Task: estimate the ML-r²SCAN result for the (1 0 1) surface of Hf2ON2 (Ibca).
Answer: IP 5.3 eV

Task: estimate the ML-r2SCAN+rVV10 result for the (0 1 0) surface of Nb3Cl6F (Cmce).
Answer: IP 5.4 eV

Q: What does ML-r²SCAN give for the (11-23) surface of Cs2MgCd2Si2H12 (R-3m)?
A: The IP is 5.0 eV.

Q: What does ML-r²SCAN give for the (11-20) surface of ordered Sr0.5Ca0.5AlGeH (P3m1)?
A: The IP is 4.1 eV.